Estimates for ideal, clean interfaces

{"compound": "R-3 CaPdF6(01-12) on P63/mmc MgMoN2(0001)", "method": "ML-predicted r2SCAN+rVV10", "ideal work of separation (W_sep) [J m⁻²]": 4.85}
{"compound": "Sr3SiO (010) with a trinickel silicide (100) overlayer", "method": "ML-predicted r2SCAN+rVV10", "remark": "this method failed a lab check: work of separation", "ideal work of separation (W_sep) [J m⁻²]": 1.64}
{"compound": "SrHg (100) with a Zr3Te (110) overlayer", "method": "ML-predicted r2SCAN+rVV10", "ideal work of separation (W_sep) [J m⁻²]": 2.49}
{"compound": "silver copper sulfide (100) with an indium monoselenide (0001) [P-6m2] overlayer", "method": "ML-predicted r2SCAN+rVV10", "ideal work of separation (W_sep) [J m⁻²]": 0.25}
{"compound": "AuZn (100) with a trinickel phosphide (100) overlayer", "method": "ML-predicted r2SCAN+rVV10", "ideal work of separation (W_sep) [J m⁻²]": 3.29}
{"compound": "cubic cadmium sulfide (110) with a Zr3Te (110) overlayer", "method": "ML-predicted r2SCAN+rVV10", "remark": "this method failed a lab check: work of separation", "ideal work of separation (W_sep) [J m⁻²]": 2.99}
{"compound": "Im-3m Fe(111) on Pm-3n Mo3Si(111)", "method": "ML-predicted r2SCAN+rVV10", "ideal work of separation (W_sep) [J m⁻²]": 5.35}
{"compound": "dicobalt boride (211) with a titanium monosilicide (110) overlayer", "method": "ML-predicted r2SCAN+rVV10", "ideal work of separation (W_sep) [J m⁻²]": 3.71}
{"compound": "zirconium nitride (100) with a Ni2In3 (01-11) overlayer", "method": "ML-predicted r2SCAN+rVV10", "ideal work of separation (W_sep) [J m⁻²]": 1.55}
{"compound": "cubic cadmium sulfide (111)A with a palladium ditelluride (0001) overlayer", "method": "ML-predicted r2SCAN+rVV10", "remark": "this method failed a lab check: work of separation", "ideal work of separation (W_sep) [J m⁻²]": 0.43}
{"compound": "interface between niobium (110) and fluorite-structured thorium dioxide (111)", "method": "ML-predicted r2SCAN+rVV10", "remark": "this method failed a lab check: a work of adhesion's change between two substrates", "separation work [J m⁻²]": 1.5}
{"compound": "RbHoSe2 (10-14) with a ditellurium pentoxide (10-1) overlayer", "method": "ML-predicted r2SCAN+rVV10", "ideal work of separation (W_sep) [J m⁻²]": 0.93}
{"compound": "RbTbSe2 (10-11) with a titanium monoxide (201) overlayer", "method": "ML-predicted r2SCAN+rVV10", "remark": "this method failed a lab check: work of separation", "ideal work of separation (W_sep) [J m⁻²]": 1.13}
{"compound": "P6/mmm ZrB2(10-11) on P213 RhSi(111)", "method": "ML-predicted r2SCAN+rVV10", "ideal work of separation (W_sep) [J m⁻²]": 3.47}
{"compound": "yttrium monosilicide (111) with a CuAu3 (100) overlayer", "method": "ML-predicted r2SCAN+rVV10", "ideal work of separation (W_sep) [J m⁻²]": 2.69}
{"compound": "magnesium silicon nitride (100) with a fcc cobalt (100) overlayer", "method": "ML-predicted r2SCAN+rVV10", "remark": "this method failed a lab check: work of separation", "ideal work of separation (W_sep) [J m⁻²]": 2.33}
{"compound": "P63/mmc Co(10-10) on R-3m KLaTe2(01-12)", "method": "ML-predicted r2SCAN+rVV10", "remark": "this method failed a lab check: work of separation", "ideal work of separation (W_sep) [J m⁻²]": 1.35}
{"compound": "Pb(111) on Ru-ended RuSi(111) (caesium chloride structure)", "method": "ML-predicted r2SCAN+rVV10", "remark": "this method has passed no lab check, and failed one on pairs that react", "separation work [J m⁻²]": 2.02}
{"compound": "P6/mmm LaZn5(0001) on P63/mmc LiO(0001)", "method": "ML-predicted r2SCAN+rVV10", "remark": "this method failed a lab check: work of separation", "ideal work of separation (W_sep) [J m⁻²]": 1.6}
{"compound": "GaO2H (100) with a manganese dioxide (100) overlayer", "method": "ML-predicted r2SCAN+rVV10", "ideal work of separation (W_sep) [J m⁻²]": 1.92}
{"compound": "I41md TaP(101) on Im-3m Li(111)", "method": "ML-predicted r2SCAN+rVV10", "ideal work of separation (W_sep) [J m⁻²]": 2.67}
{"compound": "molybdenum (110) with a titanium carbide (100) overlayer", "method": "ML-predicted r2SCAN+rVV10", "ideal work of separation (W_sep) [J m⁻²]": 4.27}
{"compound": "vanadium (100) with a nickel diantimonide (101) overlayer", "method": "ML-predicted r2SCAN+rVV10", "ideal work of separation (W_sep) [J m⁻²]": 2.76}
{"compound": "ruthenium diarsenide (101) with a silver (100) overlayer", "method": "ML-predicted r2SCAN+rVV10", "remark": "this method failed a lab check: work of separation", "ideal work of separation (W_sep) [J m⁻²]": 1.87}
{"compound": "potassium selenide (111) with a trivanadium silicide (100) overlayer", "method": "ML-predicted r2SCAN+rVV10", "remark": "this method failed a lab check: work of separation", "ideal work of separation (W_sep) [J m⁻²]": 0.94}
{"compound": "vanadium pentoxide (001) with a CoPt (101) overlayer", "method": "ML-predicted r2SCAN+rVV10", "remark": "this method failed a lab check: work of separation", "ideal work of separation (W_sep) [J m⁻²]": 1.02}
{"compound": "Ba3P2O8 (0001) with a thulium oxysulfide (0001) overlayer", "method": "ML-predicted r2SCAN+rVV10", "ideal work of separation (W_sep) [J m⁻²]": 0.48}
{"compound": "potassium bromide (110) with a cobalt(II,III) oxide (110) overlayer", "method": "ML-predicted r2SCAN+rVV10", "ideal work of separation (W_sep) [J m⁻²]": 0.75}
{"compound": "InGaAs2 (100) [zincblende (110)] with a cadmium tin arsenide (110) overlayer", "method": "ML-predicted r2SCAN+rVV10", "ideal work of separation (W_sep) [J m⁻²]": 1.43}
{"compound": "zinc chromite (100) with an ytterbium (100) overlayer", "method": "ML-predicted r2SCAN+rVV10", "remark": "this method failed a lab check: work of separation", "ideal work of separation (W_sep) [J m⁻²]": 3.1}
{"compound": "Co2MnSi (110) with an YMg (100) overlayer", "method": "ML-predicted r2SCAN+rVV10", "ideal work of separation (W_sep) [J m⁻²]": 3.08}
{"compound": "Pbam Ti9Se2(010) on P212121 Ag2SiO3(010)", "method": "ML-predicted r2SCAN+rVV10", "remark": "this method failed a lab check: work of separation", "ideal work of separation (W_sep) [J m⁻²]": 2.86}